All values below are estimates from a machine-learned model of what the named method would give, not calculations or measurements. Some random noise has been added.

The short answer is that the ML-estimated r2SCAN+rVV10 relaxed work of separation (cost per unit area of detaching the film, with the impurity on the more favourable face) for Pb(111) on baddeleyite-type ZrO2(-111) with Al at a dose of 7.5e14 cm^-2 where the two meet (remark: this method failed a lab check: a work of adhesion's change between two substrates) is 1.09 J/m2.
Our ML-estimated r2SCAN+rVV10 estimate of the work of separation after relaxation for a film of Au(111) on Ti-ended Ti2SC(0001) (211 MAX structure) with F impurities at 6.5e14 cm⁻² at the interface (remark: this method has passed no lab check, and failed one on pairs that react) is about 1.6 J/m².
The separation energy per unit area (after relaxation, impurity kept on the side that minimizes the energy) obtained with ML-estimated r2SCAN for Cu(111) on TaN(11-20) (ε-TaN structure) with B at a coverage of 0.13 ML trapped beneath the film (remark: not checked against measurements) is about 2.11 J/m².
The relaxed work of separation (cost per unit area of detaching the film, with the impurity on the more favourable face) that ML-estimated r2SCAN+rVV10 assigns to the interface between Ni(111) and SrMoO4(001) (scheelite structure) containing 1.0e15 atoms/cm² of F (remark: this method failed a lab check: a work of adhesion's change between two substrates) is 0.57 J/m2.
For Au(001) on Ta2B(101) (CuAl2 structure) with 13.0 atoms of Cl per square nanometre trapped beneath the film (remark: this method has passed no lab check, and failed one on pairs that react), the work of separation (relaxed, with the impurity staying on whichever surface gives the lower energy) expected from ML-estimated r2SCAN+rVV10 is about 1.22 J/m².
Density functional theory with ML-estimated r2SCAN puts the relaxed work of separation (impurity left on the energetically preferred surface) for an interface holding B impurities at 1.2e15 cm⁻² between Au(001) and rutile-type GeO2(100) (remark: not checked against measurements) at 0.78 J/m².
We report the ML-estimated r2SCAN+rVV10 relaxed interfacial work of separation for an overlayer of Cr(110) on niobium monoxide-type NbO(110) with an amount of C equivalent to 3/4 ML at the buried interface (remark: this method has passed no lab check, and failed one on pairs that react) as 2.5 J/m2.
ML-estimated r2SCAN+rVV10 relaxed interfacial work of separation for the Rh(111)/ZrSiO4(100) (zircon structure) interface after the addition of N at a coverage of 1/4 ML (remark: this method failed a lab check: a work of adhesion's change between two substrates): 0.8 J/m².
Applied to the Ba(110)/B-ended VB2(0001) (aluminium diboride structure) boundary decorated with N at 9.0 atoms per nm² (remark: not checked against measurements), ML-estimated r2SCAN gives the relaxed film-substrate work of separation as 2.1 J/m2.
The table lists the ML-estimated r2SCAN work of separation after relaxation for Al-ended 211 MAX-type Ti2AlN(0001) coated with Cd(0001), with C at 1 monolayer coverage at the boundary (remark: not checked against measurements) as 0.3 J/m².
With exchange and correlation described by ML-estimated r2SCAN, the work of separation for an interface holding 3.1e14 O atoms per square centimetre between Ag(001) and rutile-type SnO2(101) (remark: not checked against measurements) is about 1.23 J/m².
